Rough figures, taken from calculations and perturbed at random

hexagonal La2O3, Y_La-V_O pair by approximate HSE06 → energy gain upon Y_La(0) + v_O(-2) → Y_La–v_O(-2) 0.1 eV
wurtzite GaN, Li on Ga's site next to interstitial H by approximate HSE06 → binding energy (positive if they attract) (between neutral defects) 4.41 eV
polar orthorhombic HfO2, Sc_Hf-Si_Hf complex by approximate HSE06 → complex binding energy for total charge -1 0.22 eV
α-Al2O3, Ga on Al's site next to Ti on Al's site by approximate HSE06 → transition level above valence band (0/-1) 6.19 eV